Estimates, from a fitted model

For each compound: ML-estimated band gap [electron volts]; ML-estimated Debye temperature [K]; ML-estimated thermal conductivity λ [W/(m K)]; ML-estimated hardness [HV]
BaTiN2 [P4/nmm], 1.60 383 5.3 764
Cs2SnBr2.7Cl3.3, 3.66 122 0.58 71
Mg0.98Hg0.02Se, 4.31 354 3.3 174
Ag6Zn7N2Cl14, 3.44 180 0.47 115
AgCd2Al0.5In0.5Se4, 1.53 184 0.9 157
Zr4Pb2O9F2, 3.79 386 2.1 627
LiGa2AgS4 [I-42d], 3.12 299 1.8 286
FeDyS3, 0.80 303 1.7 343
PbSnGa2Se6, 1.69 181 0.68 210
Ga2AsTe3, 0.93 208 2.1 217
Pd0.02Pt0.98Se2, 0.94 205 5.0 155
GaSb0.06As0.94, 1.22 338 17 661
Be0.13Cd2.87P2 [P4_2/nmc], 0.77 228 2.4 251
AlMg3Sb3 [Pnma], 0.93 246 2.4 208
Bi6Ti3S10I, 0.71 201 0.59 151
Cd2.76Mn0.24N2, 0.78 279 4.2 416